The ML-estimated bandgap of ErFeSi<sub>2</sub>O<sub>7</sub> equals 3.08 electronvolts.
Sample: CdAg<sub>2</sub>SnS<sub>4</sub> (Pmn2<sub>1</sub>, orthorhombic). Known ML-estimated fundamental band gap: 2.41 eV.
Note that the room-temperature ML-estimated band gap E_g of Cu0.96Rb0.96O0.96N0.12 is 1.74 eV.
It is known that AlH<sub>5</sub>CI<sub>2.87</sub>Br<sub>0.13</sub>N<sub>2</sub> has an ML-estimated fundamental band gap of 2.68 electron volts.